Estimated by a model fitted to DFT

The 1NN complex of the C_Si substitutional defect with Y on the Si sublattice in α-quartz SiO2 was studied in estimated HSE06 (remark: shallow levels aren't counted), where its +1/0 level, VBM-referenced equals 1.06 eV.
A complex of beryllium on the zirconium site and a vacant oxygen site in monoclinic ZrO2 was studied in ML-estimated HSE06 (remark: shallow levels aren't counted), where its 0/-1 ionization level above the VBM equals 4.55 eV.
A complex of B at a Mg site and La replacing a Mg atom in MgO (Fm-3m) was studied in surrogate HSE06 (remark: shallow levels aren't counted), where its -1/-3 thermodynamic level below the CBM equals 0.14 eV.
Bi atom at an interstitial site [+5] in Al2O3 (corundum) was studied in ML-predicted r2SCAN, where its hopping barrier for long-range diffusion equals 4.64 eV.